Task: estimate the ML-r²SCAN with HSE06 band edges result for interstitial Sr (Sr$_{i}$) in HfSrO$_3$ (space group I4/m, tetragonal) (at the chemical potential limit most favorable to the defect) (remark: further charges may be stable).
Answer: midgap formation energy 0.38 eV

Q: What does ML-r²SCAN with HSE06 band edges give for the Ca$_3$Au/GaAs(110) interface (remark: this method failed a lab check)?
A: The n-type Schottky barrier height is 0.48 eV.

Q: What does ML-r²SCAN with HSE06 band edges give for Al on Si's site in Cu2ZnSiS4 (space group Pc) (remark: further charges may be stable)?
A: The transition level ε(0/−) measured from the VBM is 0.21 eV.

Task: estimate the ML-r2SCAN meta-GGA result for Ga$_2$ScBa (space group P4/nmm, tetragonal).
Answer: E$_{form}$ -0.52 eV per atom

Q: What does ML-r2SCAN meta-GGA give for a-SiO$_2$/a-HfO$_2$ (oxide layer: 50% Po + 50% P, 3.6×10¹⁴ cations/cm²) (remark: a learned potential made the glass; this method failed a lab check; the HfO2 is largely crystalline)?
A: The threshold voltage shift is -1.024 V.

Task: estimate the ML-HSE06 hybrid DFT result for Fe$_2$Sm$_5$O$_{14}$ (space group C2/m, monoclinic) (remark: 4f levels left out).
Answer: predicted bandgap energy 0.18 eV

Task: estimate the ML-r²SCAN+rVV10 result for Ir(001) on C(0001) (graphite type) (remark: this method failed a lab check).
Answer: work of separation 0.63 J m-2

Q: What does ML-r2SCAN meta-GGA give for the (001) surface plane of ZnCu$_2$PdTi (space group P2$_1$/m, monoclinic)?
A: The surface energy σ is 1.56 J m-2.

Q: What does ML-r²SCAN+rVV10 give for non-crystalline (SiO$_2$)$_{0.708}$(ZrO$_2$)$_{0.25}$(B$_2$O$_3$)$_{0.042}$ (remark: a learned potential made the glass)?
A: The formation energy relative to the pure elements is -3.07 eV per atom.

Task: estimate the ML-r2SCAN meta-GGA result for the (110) surface plane of HfOAg (space group I4mm, tetragonal).
Answer: workfunction 3.65 eV

Task: estimate the ML-r2SCAN meta-GGA result for Ga$_2$ZnMn (space group P4/mmm, tetragonal).
Answer: unscreened plasma frequency 5.68 eV

Q: What does ML-r²SCAN+rVV10 give for the Cs(110)/ZnF$_2$(101) interface (remark: this method failed a lab check)?
A: The work of separation is 0.75 J m-2.

Q: What does ML-r²SCAN with HSE06 band edges give for the Hf$_3$Si$_2$/AlN(10$\bar{1}$0) interface (remark: this method failed a lab check)?
A: The n-type Schottky barrier height is 2.39 eV.

Task: estimate the ML-r2SCAN meta-GGA result for the (011) surface plane of Sr$_2$TeN (space group Cmcm, orthorhombic).
Answer: surface energy σ 0.44 J m-2

Task: estimate the ML-r2SCAN meta-GGA result for Mn48Ag8Pt7Au (space group P-42m).
Answer: modulus of elasticity in shear 53 GPa

Q: What does ML-r²SCAN+rVV10 give for amorphous Si59Zr23Al18 oxide (remark: a learned potential made the glass)?
A: The mass density (ρ) is 3.01 g cm⁻³.

Task: estimate the ML-r2SCAN meta-GGA result for non-crystalline Ge$_{34}$Sb$_{13}$Te$_{53}$ (at.%) (remark: a learned potential made the glass).
Answer: static dielectric constant ε$_0$ 36.9

Task: estimate the ML-HSE06 + SOC result for In$_{0.375}$Ga$_{0.625}$P$_{0.375}$Sb$_{0.625}$/In$_{0.25}$Al$_{0.75}$As$_{0.875}$Sb$_{0.125}$, strained to ZnSe (001) (remark: this method failed a lab check).
Answer: conduction band step from In$_{0.375}$Ga$_{0.625}$P$_{0.375}$Sb$_{0.625}$ to In$_{0.25}$Al$_{0.75}$As$_{0.875}$Sb$_{0.125}$ 0.09 eV

Task: estimate the ML-r²SCAN+rVV10 with HSE06 band edges result for a F substitutional on Te (F$_{Te}$) in Bi$_2$Te$_3$ (space group C2/m, monoclinic) (at the chemical potential limit most favorable to the defect) (remark: further charges may be stable).
Answer: midgap formation energy 0.73 eV

Task: estimate the ML-r²SCAN+U and HSE06 result for NiCr$_3$V$_3$K$_2$F$_{25}$ (space group C2/m, monoclinic).
Answer: static dielectric constant ε$_0$ 6.7

Q: What does ML-r²SCAN with HSE06's shift give for amorphous B55Na24Sb16Zn5 oxide (remark: a learned potential made the glass; this method failed a lab check)?
A: The predicted Tauc gap energy E$_T$ is 4.72 eV.

Task: estimate the ML-r²SCAN+rVV10 result for a neutral missing As atom (v$_{As}$) in Ru$_3$Ti$_3$AsP$_2$ (space group Pnma, orthorhombic) (under arsenic-rich conditions).
Answer: formation enthalpy 2.83 eV

Q: What does ML-r²SCAN+rVV10 give for PdCoTe$_4$ (space group C2/m, monoclinic)?
A: The bulk modulus B is 59 GPa.

Q: What does ML-r2SCAN meta-GGA give for an isolated Ag solute atom in W (space group Im$\bar{3}$m, cubic)?
A: The heat of solution with respect to the pure elemental solute is 2.68 eV.